Estimates, from a fitted model

Columns: ML-estimated bulk modulus B [GPa]; ML-estimated Debye temperature Θ_D [K]; ML-estimated thermal conductivity [W/(m K)]
Ti0.78Ni0.22 (Im-3m), 125 354 7.1
GdCO₃F, 112 421 3.17
NbBr₂, 23.3 176 2.79
Ta0.55W0.45B, 335 540 45.7
WTiO₅, 69 357 3.05
SnNi₂Er, 119 303 13.6
Al2Zn3Ge6S18, 36.9 290 1.51
AsH₃ (Pm3̄n, cubic), 5.9 184 5.5
GdEuO₃, 142 374 3.81
Ag₀.₆₅Cd₀.₃₅, 88 200 176
Ho2Si4GeAs6 (P21/c), 64 319 2.56
Ca4Pt, 28.8 203 39.2
CoCaO₂, 109 442 4.73
Mn₂ZnS₄, 77 313 2.72
Ti₄Sb₂O (Fd3̄m, cubic), 127 294 2.27
TeFeC₃, 40.2 287 14.7
Sn₀.₉₃Co₀.₀₇O₂, 212 537 37.5
BiNO₄, 51 239 1.15
Ni₀.₉₇Nb₀.₀₃O, 189 590 18.8
Cl₂CuO₄, 24.8 245 2.12
BaZr, 22.6 147 7.6
LaNa₃Sb₂, 33.1 249 1.55
Nb₀.₂₂Mo₀.₇₈, 244 423 118
Nd3ReO8, 141 386 1.93